# Approximate values from a learned model for real and hypothetical materials

At the ML-r²SCAN level, amorphous Si42Sc35Mg23 oxide (remark: a learned potential made the glass) shows a formation energy per atom (ΔE_f) of -3.2 eV per atom.